Machine-learning estimates, not calculations

surrogate r²SCAN+rVV10 run on LaCd(110)/Y2O3(110) interface (remark: this method failed a lab check: work of separation) finished: work of separation = 2.07 J/m²
surrogate r²SCAN+rVV10 run on AgGaSe2(101)/CuCrO2(1-102) interface finished: work of separation = 1.05 J/m²
surrogate r²SCAN+rVV10 run on Ru(0001)/Si-terminated V3Si(111) (remark: this method has passed no lab check, and failed one on pairs that react) finished: work of separation = 4.83 J/m²
surrogate r²SCAN+rVV10 run on NaCl(100)/Ba2HfS4(001) interface finished: work of separation = 0.34 J/m²
surrogate r²SCAN+rVV10 run on Po(100)/PaN(100) interface finished: work of separation = 1.64 J/m²
surrogate r²SCAN+rVV10 run on NdAlO3(10-14)/Ba2ZrO4(110) interface finished: work of separation = 1.87 J/m²
surrogate r²SCAN+rVV10 run on Immm Ti3B4(001) on Fm-3m NiSi2(110) finished: work of separation = 3.19 J/m²
surrogate r²SCAN+rVV10 run on V2AlC(10-10)/IrO2(101) interface finished: work of separation = 3.27 J/m²
surrogate r²SCAN+rVV10 run on Ta(110)/SrTiO3(110) interface (remark: this method failed a lab check: work of separation) finished: work of separation = 2.21 J/m²
surrogate r²SCAN+rVV10 run on Fm-3m NbC(100) on Cmcm FeAl6(001) finished: work of separation = 2.02 J/m²
surrogate r²SCAN+rVV10 run on I4/mmm ZrH2(101) on I41/amd YSi2(001) finished: work of separation = 2.05 J/m²
surrogate r²SCAN+rVV10 run on Cr3C(010)/Cd(0001) interface finished: work of separation = 2.85 J/m²